ML estimates for possibly hypothetical materials (not simulated directly).

Q: What does ML-r²SCAN give for amorphous Al66La34 oxynitride with 13% N (remark: a learned potential made the glass)?
A: The static relative permittivity ε<sub>r</sub> is 14.9.

Task: estimate the ML-r²SCAN result for glassy Sb–Se–S (49 at.% Sb, 30 at.% Se and 21 at.% S) (remark: a learned potential made the glass).
Answer: static relative permittivity ε<sub>r</sub> 27.8

Task: estimate the ML-r²SCAN result for glassy AlYSrO<sub>x</sub> (Al:Y:Sr = 71:17:12) (remark: a learned potential made the glass).
Answer: static relative permittivity ε<sub>r</sub> 10.5

Task: estimate the ML-r²SCAN result for glassy In–Se–S (22 at.% In, 58 at.% Se and 20 at.% S) (remark: a learned potential made the glass).
Answer: static relative permittivity ε<sub>r</sub> 14.4

Task: estimate the ML-r²SCAN result for glassy ZnTiInGaO<sub>x</sub> (Zn:Ti:In:Ga = 33:24:22:21) (remark: a learned potential made the glass).
Answer: static relative permittivity ε<sub>r</sub> 16.6

Task: estimate the ML-r²SCAN result for glassy Si-Al-B-Zr-O-N (cation ratio Si:Al:B:Zr = 65:22:7:6, N/(N+O) = 0.22) (remark: a learned potential made the glass).
Answer: static relative permittivity ε<sub>r</sub> 6.13

Q: What does ML-r²SCAN give for glassy P–N–H (47 at.% P, 43 at.% N and 10 at.% H, mass density 2.571 g cm⁻³) (remark: a learned potential made the glass)?
A: The static relative permittivity ε<sub>r</sub> is 8.8.

Q: What does ML-r²SCAN give for glassy aluminum germanium oxide (Ge/(Al+Ge) = 0.14) (remark: a learned potential made the glass)?
A: The static relative permittivity ε<sub>r</sub> is 8.8.

Task: estimate the ML-r²SCAN result for glassy Sb–Se (71 at.% Sb and 29 at.% Se) (remark: a learned potential made the glass).
Answer: static relative permittivity ε<sub>r</sub> 41.8

Q: What does ML-r²SCAN give for glassy boron titanium oxide (Ti/(B+Ti) = 0.14) (remark: a learned potential made the glass)?
A: The static relative permittivity ε<sub>r</sub> is 4.82.

Task: estimate the ML-r²SCAN result for glassy HfSiZrBO<sub>x</sub> (Hf:Si:Zr:B = 44:33:17:6) (remark: a learned potential made the glass).
Answer: static relative permittivity ε<sub>r</sub> 12.0

Q: What does ML-r²SCAN give for glassy CaTiNbO<sub>x</sub> (Ca:Ti:Nb = 48:34:18) (remark: a learned potential made the glass)?
A: The static relative permittivity ε<sub>r</sub> is 18.8.

Q: What does ML-r²SCAN give for glassy GeScLuO<sub>x</sub> (Ge:Sc:Lu = 64:33:3) (remark: a learned potential made the glass)?
A: The static relative permittivity ε<sub>r</sub> is 10.8.

Q: What does ML-r²SCAN give for glassy Si–Te–Se (30 at.% Si, 33 at.% Te and 37 at.% Se) (remark: a learned potential made the glass)?
A: The static relative permittivity ε<sub>r</sub> is 7.9.

Q: What does ML-r²SCAN give for glassy Ga–Ge–Te (56 at.% Ga, 27 at.% Ge and 17 at.% Te) (remark: a learned potential made the glass)?
A: The static relative permittivity ε<sub>r</sub> is 21.4.

Q: What does ML-r²SCAN give for amorphous Al64Zr26Ta10 oxide (remark: a learned potential made the glass)?
A: The static relative permittivity ε<sub>r</sub> is 13.5.

Task: estimate the ML-r²SCAN result for glassy GaZnO<sub>x</sub> (Ga:Zn = 54:46) (remark: a learned potential made the glass).
Answer: static relative permittivity ε<sub>r</sub> 11.9

Q: What does ML-r²SCAN give for glassy strontium zirconium oxide (Zr/(Sr+Zr) = 0.19) (remark: a learned potential made the glass)?
A: The static relative permittivity ε<sub>r</sub> is 14.9.

Task: estimate the ML-r²SCAN result for glassy ZrAlNbO<sub>x</sub> (Zr:Al:Nb = 53:41:6) (remark: a learned potential made the glass).
Answer: static relative permittivity ε<sub>r</sub> 17.7

Q: What does ML-r²SCAN give for glassy Hf-Zr-W-O-N (cation ratio Hf:Zr:W = 48:32:20, N/(N+O) = 0.47) (remark: a learned potential made the glass)?
A: The static relative permittivity ε<sub>r</sub> is 25.0.

Q: What does ML-r²SCAN give for glassy Zr-In-O-N (cation ratio Zr:In = 61:39, N/(N+O) = 0.23) (remark: a learned potential made the glass)?
A: The static relative permittivity ε<sub>r</sub> is 23.9.

Q: What does ML-r²SCAN give for amorphous Al59Sb31Ge10 oxide (remark: a learned potential made the glass)?
A: The static relative permittivity ε<sub>r</sub> is 10.6.

Task: estimate the ML-r²SCAN result for glassy ZnMgInSnO<sub>x</sub> (Zn:Mg:In:Sn = 34:25:21:20) (remark: a learned potential made the glass).
Answer: static relative permittivity ε<sub>r</sub> 13.7

Q: What does ML-r²SCAN give for glassy Al-Ba-O-N (cation ratio Al:Ba = 94:6, N/(N+O) = 0.2) (remark: a learned potential made the glass)?
A: The static relative permittivity ε<sub>r</sub> is 9.3.

Task: estimate the ML-r²SCAN result for glassy Ca–W–H (63 at.% Ca, 30 at.% W and 7 at.% H, mass density 2.889 g cm⁻³) (remark: a learned potential made the glass).
Answer: static relative permittivity ε<sub>r</sub> 15.0

Task: estimate the ML-r²SCAN result for glassy Sn-In-Ga-O (cation ratio Sn:In:Ga = 61:21:18) (remark: a learned potential made the glass).
Answer: static relative permittivity ε<sub>r</sub> 14.5

Q: What does ML-r²SCAN give for glassy Sn–Ge–Se (7 at.% Sn, 54 at.% Ge and 39 at.% Se) (remark: a learned potential made the glass)?
A: The static relative permittivity ε<sub>r</sub> is 25.5.

Task: estimate the ML-r²SCAN result for amorphous In69Ga21Zn10 oxide (remark: a learned potential made the glass).
Answer: static relative permittivity ε<sub>r</sub> 15.1

Q: What does ML-r²SCAN give for glassy Ge–Te–Se (7 at.% Ge, 4 at.% Te and 89 at.% Se) (remark: a learned potential made the glass)?
A: The static relative permittivity ε<sub>r</sub> is 8.9.

Q: What does ML-r²SCAN give for glassy Zr–Te–Se (29 at.% Zr, 22 at.% Te and 49 at.% Se) (remark: a learned potential made the glass)?
A: The static relative permittivity ε<sub>r</sub> is 21.7.

Q: What does ML-r²SCAN give for glassy LaTiGeO<sub>x</sub> (La:Ti:Ge = 61:32:7) (remark: a learned potential made the glass)?
A: The static relative permittivity ε<sub>r</sub> is 23.0.

Q: What does ML-r²SCAN give for amorphous Si48Mg33Y16B3 oxide (remark: a learned potential made the glass)?
A: The static relative permittivity ε<sub>r</sub> is 8.1.